Machine-learning estimates, not calculations

tetragonal CdAs$_{2}$(100)/tetragonal AgLaOS(001) by ML-predicted r2SCAN+rVV10 → work of separation per unit area 1.16 J/m²
Fd-3m PrMg2(100) on I41/amd YSi2(001) by ML-predicted r2SCAN+rVV10 → work of separation per unit area 2.41 J/m²
Fm-3m Al(100) on C2/m BiSe2(100) by ML-predicted r2SCAN+rVV10 (remark: this method failed a lab check: work of separation) → work of separation per unit area 1.33 J/m²
Pm-3m ZrRu(110) on F-43m LiZnP(110) by ML-predicted r2SCAN+rVV10 (remark: this method failed a lab check: work of separation) → work of separation per unit area 2.58 J/m²
pyrochlore Bi$_{2}$Ir$_{2}$O$_{7}$(100)/tetragonal SnO(001) by ML-predicted r2SCAN+rVV10 (remark: this method failed a lab check: work of separation) → work of separation per unit area 0.61 J/m²
Pm-3m ThRh3(110) on Pnma GeS(001) by ML-predicted r2SCAN+rVV10 (remark: this method failed a lab check: work of separation) → work of separation per unit area 2.81 J/m²
β-Ta$_{2}$N(11$\bar{2}$$\bar{1}$)/tetragonal Cu$_{2}$ZnSiTe$_{4}$(110) by ML-predicted r2SCAN+rVV10 (remark: this method failed a lab check: work of separation) → work of separation per unit area 1.65 J/m²
Fm-3m CaS(100) on Pbcm CaNb2O4(100) by ML-predicted r2SCAN+rVV10 → work of separation per unit area 0.77 J/m²
tetragonal Ta$_{2}$Si(112)/zinc-blende ZnTe(111)B by ML-predicted r2SCAN+rVV10 (remark: this method failed a lab check: work of separation) → work of separation per unit area 1.68 J/m²
CsCl-type YbIn(110)/rutile IrO$_{2}$(110) by ML-predicted r2SCAN+rVV10 → work of separation per unit area 3.45 J/m²
hexagonal AlB$_{2}$(10$\bar{1}$1)/fcc Pd(111) by ML-predicted r2SCAN+rVV10 → work of separation per unit area 3.98 J/m²
I4/mmm NbPd3(001) on Pnma HfSi(110) by ML-predicted r2SCAN+rVV10 → work of separation per unit area 3.68 J/m²
cubic Ba$_{3}$SnO(111)/bcc W(110) by ML-predicted r2SCAN+rVV10 → work of separation per unit area 2.25 J/m²
I4/mmm TiAl3(112) on Pm-3m VTc(110) by ML-predicted r2SCAN+rVV10 → work of separation per unit area 4.68 J/m²
cubic YZn(100)/hexagonal Dy(10$\bar{1}$0) by ML-predicted r2SCAN+rVV10 → work of separation per unit area 2.39 J/m²
tetragonal WSi$_{2}$(001)/cubic ZnSe$_{2}$(100) by ML-predicted r2SCAN+rVV10 (remark: this method failed a lab check: work of separation) → work of separation per unit area 1.38 J/m²
Im-3m Nb(110) on P31c Ge3N4(10-10) by ML-predicted r2SCAN+rVV10 (remark: this method failed a lab check: work of separation) → work of separation per unit area 4.44 J/m²
cubic TmAu(110)/tetragonal WSi$_{2}$(110) by ML-predicted r2SCAN+rVV10 → work of separation per unit area 3.01 J/m²
trigonal MgI$_{2}$(01$\bar{1}$1)/monoclinic Ba$_{3}$P$_{14}$(010) by ML-predicted r2SCAN+rVV10 → work of separation per unit area 0.32 J/m²
tetragonal LaOF(001)/orthorhombic SrHfO$_{3}$(010) by ML-predicted r2SCAN+rVV10 → work of separation per unit area 1.98 J/m²
Pm-3m Ni3Ge(110) on Pbca HfO2(010) by ML-predicted r2SCAN+rVV10 (remark: this method failed a lab check: work of separation) → work of separation per unit area 2.02 J/m²
Cmcm BaPd(010) on Pm-3m PrHg(100) by ML-predicted r2SCAN+rVV10 → work of separation per unit area 1.19 J/m²
B2 PrMg(111)/tetragonal CoSn$_{2}$(100) by ML-predicted r2SCAN+rVV10 → work of separation per unit area 2.46 J/m²
orthorhombic TlI(111)/rhombohedral TiNb$_{3}$O$_{6}$(10$\bar{1}$1) by ML-predicted r2SCAN+rVV10 → work of separation per unit area 0.59 J/m²